Surrogate-model predictions

Within estimated r2SCAN+rVV10, the MgV2O6 (001)/BiO2 (001) interface is found to have a work of interfacial separation of 0.71 J m⁻². Within estimated r2SCAN+rVV10, the VN (100)/cubic NbN (100) interface is found to have a work of interfacial separation of 1.54 J m⁻². Within estimated r2SCAN+rVV10, the NdSe (100)/WN (0001) interface is found to have a work of interfacial separation of 3.45 J m⁻². Within estimated r2SCAN+rVV10, Pm-3n W(110) on I41/a SrWO4(101) (remark: this method failed a lab check: work of separation) is found to have a work of interfacial separation of 1.27 J m⁻². the Cu15Si4 (110)/NdPt2 (110) interface was studied in estimated r2SCAN+rVV10, where its work of interfacial separation equals 3.08 J m⁻². the InAs (100)/MgGeAs2 (001) interface was studied in estimated r2SCAN+rVV10, where its work of interfacial separation equals 2.86 J m⁻². Within estimated r2SCAN+rVV10, the Pd3Sn (100)/Bi2TeO5 (100) interface (remark: this method failed a lab check: work of separation) is found to have a work of interfacial separation of 1.12 J m⁻². the HgIn (10-14)/VN (100) interface was studied in estimated r2SCAN+rVV10, where its work of interfacial separation equals 0.97 J m⁻². the Co2MnSi (111)/Na (110) interface was studied in estimated r2SCAN+rVV10, where its work of interfacial separation equals 1.61 J m⁻². Within estimated r2SCAN+rVV10, the PtCoO2 (0001)/Bi2O2Se (112) interface (remark: this method failed a lab check: work of separation) is found to have a work of interfacial separation of 2.7 J m⁻². I4/mmm Mn2Au(001) on P-31m Li2ZrF6(10-10) was studied in estimated r2SCAN+rVV10 (remark: this method failed a lab check: work of separation), where its work of interfacial separation equals 0.63 J m⁻². Within estimated r2SCAN+rVV10, P-3m1 PtSe2(0001) on P63/mmc Mo2GaC(0001) is found to have a work of interfacial separation of 2.3 J m⁻².